Surrogate-model predictions

{"compound": "germanium", "system": "nearest-neighbor pair of a Mg atom occupying a Ge site and As on the Ge site", "method": "estimated HSE06", "binding energy (positive if they attract) (As_Ge(+1) + Mg_Ge(-2) → As_Ge–Mg_Ge(-1)) [eV]": 1.02}
{"compound": "α-Al2O3", "system": "S substituting for O next to Sn on the Al site", "method": "ML-predicted HSE06", "remark": "shallow levels aren't counted", "(+3/+1) level measured from the valence band maximum [eV]": 1.11}
{"compound": "zinc-blende ZnSe", "system": "Ge at a Zn site next to W on the Zn site", "method": "ML-estimated HSE06", "energy gain upon Ge_Zn(+2) + W_Zn(+2) → Ge_Zn–W_Zn(+4) [eV]": -1.29}
{"compound": "α-quartz SiO2", "system": "F_O-O_i complex", "method": "ML-estimated HSE06", "charge-neutral pair binding energy [eV]": 4.67}